CdS/CdSe, (001) orientation, at the in-plane lattice constant of ZnTe by ML-HSE06+SOC -> estimated Eg(CdSe) 1.37 eV
GaP₀.₆₂₅As₀.₃₇₅/GaAs, (001) orientation, at the in-plane lattice constant of GaP₀.₇₅Sb₀.₂₅ by ML-HSE06+SOC -> estimated Eg(GaAs) 1.36 eV
Cd₀.₈₁₂₅Zn₀.₁₈₇₅Te/CdTe, (001) orientation, at the in-plane lattice constant of MgTe by ML-HSE06+SOC -> estimated Eg(CdTe) 1.25 eV
MgS/In₀.₁₂₅Al₀.₅₆₂₅Ga₀.₃₁₂₅P, (001) orientation, at the in-plane lattice constant of InP by ML-HSE06+SOC -> estimated Eg(In₀.₁₂₅Al₀.₅₆₂₅Ga₀.₃₁₂₅P) 1.43 eV
Al₀.₅In₀.₅As/AlSb₀.₆₂₅P₀.₃₇₅, (001) orientation, at the in-plane lattice constant of InP by ML-HSE06+SOC -> estimated Eg(AlP₀.₃₇₅Sb₀.₆₂₅) 1.34 eV
ZnTe/ZnTe₀.₄₃₇₅S₀.₅₆₂₅, (001) orientation, at the in-plane lattice constant of GaAs by ML-HSE06+SOC -> estimated Eg(ZnS₀.₅₆₂₅Te₀.₄₃₇₅) 2.21 eV
In₀.₁₈₇₅Ga₀.₈₁₂₅As₀.₀₆₂₅Sb₀.₉₃₇₅/Ga₀.₈₇₅In₀.₁₂₅Sb, (001) orientation, at the in-plane lattice constant of InAs by ML-HSE06+SOC -> estimated Eg(In₀.₁₂₅Ga₀.₈₇₅Sb) 0.467 eV
GaAs/In0.1875Ga0.8125As0.875P0.125 on In0.125Al0.875P(001) by ML-HSE06+SOC -> estimated Eg(In₀.₁₈₇₅Ga₀.₈₁₂₅As₀.₈₇₅P₀.₁₂₅) 1.24 eV